Note: every value here is a machine-learned estimate of the named method's result; none was calculated or measured. Some random noise has been added.

The ML-r2SCAN meta-GGA work of separation for Ta2O5(100) (B-type pentoxide structure) covered first with 0.58 ML of P and then with Sn(100) (remark: not checked against measurements) is 0.18 J m⁻².
For the SrSi/SiGe(110) interface with an interstitial vanadium atom (remark: an idealized interface), ML-r2SCAN meta-GGA gives the interfacial segregation energy as -1.2 eV.
With the ML-r2SCAN meta-GGA functional, the work of separation after relaxation for a film of Tl(0001) on MgF2(101) (rutile structure) with 2.0 S atoms per square nanometre at the interface (remark: not checked against measurements) works out to about 0.1 J m⁻².
As for an Y–C defect pair (YSi–CO) in alpha-quartz silicon(IV) oxide (P3$_{2}$21), the binding energy of the complex (neutral pair from neutral constituents, > 0 is attractive) with ML-HSE06 hybrid DFT comes out at 0.9 eV.
ML-r2SCAN+rVV10 predicts the relaxed work of separation for In2O3(0001) (corundum structure) coated with Ir(111), with 1.4e15 F atoms per square centimetre at the boundary (remark: this method failed a lab check: a work of adhesion's change between two substrates) to be about 1.04 J m⁻².
If ML-HSE06 hybrid DFT is used for interstitial Ru next to interstitial W in zinc-blende ZnS (F-43m), the resulting binding energy (positive if they attract) (between neutral defects) is 2.8 eV.
Going by ML-r2SCAN meta-GGA, the segregation energy (energy change on moving the dopant from inside the semiconductor to its most stable interface site) for interstitial Co located at the Si(110)/Gd3Si5 (AlB2 type with ordered vacancies) boundary (remark: an idealized interface) should be about -2.06 eV.
For the Ag(111)/MgAl2O4(001) (spinel structure) stack with Zr at a coverage of 0.65 ML between the layers (remark: this method failed a lab check: a work of adhesion's change between two substrates), we find the ML-r2SCAN+rVV10 relaxed work of adhesion to be 1.7 J m⁻².
For the Nb_i–N_O pair in θ-Al2O3 (C2/m, No. 12), the complex binding energy (energy released on pairing) for neutral defects expected from ML-HSE06 hybrid DFT is 5.4 eV.
With ML-r2SCAN meta-GGA, the work of separation (relaxed separated slabs minus the joined interface, per unit area, with the impurity on its preferred side) for the Ag(111)/W2C(101) (ζ-Fe2N structure) stack with 8.2 atoms/nm² of C between the layers (remark: not checked against measurements) is 1.26 J m⁻².
The ML-HSE06 hybrid DFT prediction for the Eb for neutral pair from neutral constituents (isolated defects minus complex) of interstitial Hf next to interstitial S in monoclinic HfO2 (P21/c) is about 5.0 eV.
The short answer is that the ML-HSE06 hybrid DFT binding energy (positive if they attract) (between neutral defects) for a complex of interstitial boron and a substitutional platinum dopant in diamond cubic Si is about 2.2 eV.
In this work, the interfacial dopant segregation energy for an extra Co atom between lattice sites at the Si(110) face beneath a layer of TiB (remark: an idealized interface) at the ML-r2SCAN meta-GGA level is -2.8 eV.
The interfacial dopant segregation energy for Zn at an interstitial site sitting between the PdSi film and the Ge(001) surface (remark: an idealized interface), according to ML-r2SCAN meta-GGA, is -2.7 eV.
For a system consisting of substitutional Ag on the Zn site neighboring an interstitial Au atom in ZnO, the ML-HSE06 hybrid DFT binding energy of the complex (positive if bound) for neutral pair from neutral constituents is 1.83 eV.
We report the ML-r2SCAN meta-GGA relaxed work of separation for the interface between W(110) and Ta2C(01-11) (anti-CdI2 structure) containing 5.7 atoms of B per square nanometre (remark: not checked against measurements) as about 4.6 J m⁻².
Next is the Ru(0001)-on-BaSO4(100) (baryte structure) interface carrying 7.8 B atoms per square nanometre (remark: not checked against measurements), where ML-r2SCAN meta-GGA puts the relaxed interfacial work of separation at 0.6 J m⁻².
